These calculated values have been blurred a little, so none is exact.

For a system consisting of Pt_i diffusion in hexagonal silicon carbide (P6_3mc, hexagonal, 4H, neutral charge state), the approximate DFT-r2SCAN migration energy for two-dimensional diffusion in the (0 0 1) plane is 0.61 eV.
Estimated migration barrier for 3D diffusion for Mg_i diffusion in cubic cuprous oxide (Pn-3m, cubic, cuprite, 2+ charge state) (remark: The lowest form's or the saddle's largest moves, in the smaller cell and then in HSE06, add up to over 0.8 Å, so HSE06's value is less sure) (approximate DFT-r2SCAN): 0.65 eV.
Question: For the LaOCl/ZnPS3 vdW heterojunction (remark: this method failed a lab check: barrier for holes), what is the valence band discontinuity ΔEv (positive if higher in ZnPS3) in approximate r2SCAN+rVV10 with HSE06 band edges? Answer: 0.9 eV.
If you need the average segregation energy per defect for a (100) twist grain boundary (Σ = 5) in copper with a monovacancy on the large-volume site, approximate r2SCAN (Ansatz, on a learned potential's structure, mesh ang: 45) gives about -1.0 eV.
With approximate r2SCAN (Ansatz, unrelaxed, cells: 4, spin orbit: False), the segregation energy with respect to a bulk site for Sb for Si in plane 2 (site 4, with 3 Ti and 2 Si as neighbours) at a contact of amorphous Ti0.50Si0.50 on Si, sample 11 is about -2.18 eV.
The work of adhesion Wad for rigid separation obtained with approximate DFT-r2SCAN for the Ba/amorphous HfO2 interface (remark: a learned potential made the glass) is about 2.2 J/m².
